Q: What does ML-r2SCAN, against HSE06's band edges give for a Ne interstitial defect in ScCO3 [R3c]?
A: The deepest defect level measured from the nearest band edge is 1.2 eV.

Q: What does ML-r2SCAN+rVV10 give for AgTl2K5Te2I10 [R-3]?
A: The elastic modulus is 16 GPa.

Q: What does ML-r2SCAN give for ZnAuCaGe [R3m]?
A: The lowest plasmon excitation energy is 12 eV.

Task: estimate the ML-r2SCAN result for FrSb4F13 [I-4].
Answer: me*[001] 2.4 m_0

Q: What does ML-HSE06 give for ZnCu2O3 [I-4m2]?
A: The FM stabilisation energy against the most favourable competing order is -38 meV per magnetic atom.

Task: estimate the ML-r2SCAN+rVV10 result for Pt5IrSr12 [C2/m].
Answer: estimated band gap with SOC 0.0 eV

Q: What does ML-r2SCAN give for O2Rh4Pd [R-3m]?
A: The lowest plasmon excitation energy is 10 eV.

Task: estimate the ML-r2SCAN result for Pd5CoNi4 [C2/m].
Answer: degree of spin polarization of the current 54 %

Task: estimate the ML-r2SCAN+rVV10 result for amorphous Si65H24N11 at 2.355 g/cm³ (remark: a learned potential made the glass).
Answer: mean bond length ⟨d⟩ 2.19 Å

Task: estimate the ML-r2SCAN result for TeIr4Al [F-43m].
Answer: Fermi-level DOS including spin-orbit effects 0.62 per eV per atom

Q: What does ML-r2SCAN+rVV10 give for Mn2P2PtSeO6 [P-1]?
A: The vibrational Helmholtz free energy at 298 K is 44 meV per atom.

Task: estimate the ML-r2SCAN+rVV10 result for Sm3AsTe3 [P21/m].
Answer: first-moment Debye temperature 207 K

Q: What does ML-r2SCAN give for ZnRhZr4 [P4/mmm]?
A: The Debye characteristic temperature is 315 K.

Q: What does ML-r2SCAN give for La2Rh4In3Sb [P-4m2]?
A: The mean imaginary dielectric constant ε₂ due to interband transitions at wavelengths of 800 to 2500 nm is 38.

Q: What does ML-r2SCAN give for InBiZnO4 [Imma]?
A: The vibrational Helmholtz free energy at 298 K is 14 meV per atom.

Task: estimate the ML-r2SCAN+U result for Mg2CrO5 [C2/c].
Answer: bulk modulus (K) 119 GPa

Task: estimate the ML-r2SCAN+rVV10 result for amorphous Ta0.77Si0.13Sc0.1O0.93N0.93 (remark: a learned potential made the glass).
Answer: average cation CN 5.2

Q: What does ML-r2SCAN give for B2SnN [R-3m]?
A: The ρ0 × λ is 16 ×10⁻¹⁶ Ω m².

Task: estimate the ML-r2SCAN result for TiIr2Sc5 [I4/mcm].
Answer: atomization energy per atom with SOC 5.3 eV atom⁻¹

Task: estimate the ML-r2SCAN result for ZrTiCu4O8 [C2].
Answer: mean atomic volume 11 Å3/atom

Q: What does ML-r2SCAN+rVV10 give for NaK2BP2 [C2/m]?
A: The total magnetic moment per atom is 0.00 Bohr magnetons per atom.

Task: estimate the ML-r2SCAN result for ZrPd5As [P4/mmm].
Answer: solar absorptance of an opaque sample 44 %

Task: estimate the ML-r2SCAN, against HSE06's band edges result for substitutional Y on the Zn site in Be2ZnSe3 [Cc].
Answer: deepest defect level measured from the nearest band edge 0.8 eV

Q: What does ML-r2SCAN give for Ir2Ti2Si2B [C2/m]?
A: The ε2^inter(3 eV) is 16.